ML estimates for known or invented materials

LaSc₀.₅In₀.₅O₃/lanthanum scandate heterostructure, pseudomorphic on Ba₀.₅Pb₀.₅ZrO₃(001) by an ML model of a dielectric-dependent hybrid + SOC (remark: this method failed a lab check) → electron barrier from the first layer into the second -0.2 eV
Sr₀.₅Pb₀.₅SnO₃/lanthanum scandate heterostructure, pseudomorphic on BaHf₀.₂₅Sn₀.₇₅O₃(001) by an ML model of a dielectric-dependent hybrid + SOC (remark: this method failed a lab check) → electron barrier from the first layer into the second 2.5 eV
NaSbO3/Ba0.5Sr0.5TiO3 on SrZrO3(001) by an ML model of a dielectric-dependent hybrid + SOC (remark: this method failed a lab check) → electron barrier from the first layer into the second 1.3 eV
β-Al₁.₅Ga₀.₅O₃/β-AlGaO₃ heterostructure, pseudomorphic on β-Ga₂O₃(010) by an ML model of a dielectric-dependent hybrid + SOC (remark: this method failed a lab check) → electron barrier from the first layer into the second -0.4 eV